Crystal & Space group & System & Theory & Remark & Result \\
\hline
Mg-Cr-Mo-Au compound MgCrMo2Au2 & P4/nmm & - & ML-r²SCAN & - & elastic shear modulus 54 GPa \\
GeZrO4 & F-43m & zirconium self-interstitial & ML-r2SCAN with HSE06 band edges & further charges may be stable & (1+/0) defect level above the top of the valence band 4.5 eV \\
amorphous Si41La36Y23 oxide & - & - & ML-HSE06 & a learned potential made the glass & predicted electronic gap counting tail states 5.6 eV \\
(201) Ag7SeS3 surface & Cm & - & ML-RPBE & - & DFT-RPBE adsorption energy E_ads of S 0.6 eV \\
Ba2AlZnGa9Au & C2 & - & ML-r²SCAN & - & plasma frequency 4.2 eV \\
amorphous Tm0.9Sc0.1O1.5 on GaN & - & - & ML-r2SCAN with hybrid band edges & a learned potential made the glass; this method failed a lab check; 4f levels left out & conduction band offset (barrier for electrons) 1.4 eV \\
Cu2Ag2Te2Se3S3 & Cc & - & ML-r2SCAN+rVV10 & - & predicted bandgap 0.3 eV \\
NaTlTeF6 & P-31c & - & ML-r²SCAN & - & predicted bandgap 4.0 eV \\
SrOLi2 & P2_1/m & - & ML-r2SCAN+rVV10 & - & elastic shear modulus 17 GPa \\
Er2Rh3Ge5 (erbium rhodium germanide) & C2/c & - & ML-r²SCAN & - & elastic shear modulus 49 GPa \\
Pd-Pt-Zn-Al compound PdPtZnAl & F-43m & - & ML-r²SCAN & - & elastic shear modulus 32 GPa \\
Ba2YTa3Zn2CuO14 & P-1 & - & ML-r²SCAN & - & ε(0) 27 \\
BaSrPdSe3 (barium strontium palladium selenide) & Imm2 & - & ML-r²SCAN & - & high-frequency dielectric constant 7.5 \\
CdAl2SiAs4 & P-42m & (100) surface, from the bulk band edges & ML-r2SCAN+rVV10 & - & valence band maximum below the vacuum level 5.2 eV \\
Hf-Cu-In compound HfCuIn & Cmcm & (100) slab & ML-RPBE & - & DFT-RPBE adsorption energy E_ads of H -0.6 eV \\
a-SiO2 covered by Ba3Ir & - & - & ML-r²SCAN & a learned potential made the glass; this method failed a lab check & effective work function (EWF) 2.8 eV \\